Surrogate-model predictions

Calculations on hexagonal Sc5Ge3(0001)/hexagonal Ti2AlC(0001) with estimated r2SCAN+rVV10 yield a work of separation of 3.4 J/m². Calculations on tetragonal niobium phosphide (101)/monoclinic arsenic telluride (100) with estimated r2SCAN+rVV10 (remark: this method failed a lab check: work of separation) yield a work of separation of 0.8 J/m².